compound & space group & case & functional & remark & result \\
\hline
In3VO7 & C222_1, #20 & - & ML-HSE06 hybrid DFT & - & high-frequency dielectric constant 5.4 \\
(110) NaLi2Mg6Ga3Te12 surface & I-42m, #121 & - & ML-r2SCAN meta-GGA & - & surface formation energy 0.4 J m-2 \\
Hf6Ni7Al16 & Fm-3m & - & ML-r2SCAN meta-GGA & - & bulk elastic modulus 148 GPa \\
Zr6Be2CdS12 & I4_1/amd, #141 & - & ML-r2SCAN meta-GGA & - & plasma frequency ωp 2.1 eV \\
(110) K2SrCaI6 surface & P2_1/c, #14 & - & ML-r2SCAN meta-GGA & - & surface formation energy 0.2 J m-2 \\
(010) LiCdTlTe3 surface & Cm, #8 & - & an ML model of the study of adsorption in HSE06+D4 (starting from r2SCAN's structures) & - & CO adsorption energy (HSE06+D4) -0.4 eV \\
SrCdZn3Se5 & P213 & (100) surface & ML-r2SCAN+rVV10 & - & ionization potential 5.6 eV \\
MoSi2 (101) (molybdenum disilicide type) with a Pd (001) overlayer & - & - & ML-r2SCAN+rVV10 & this method failed a lab check & work of separation W_sep 4.5 J m-2 \\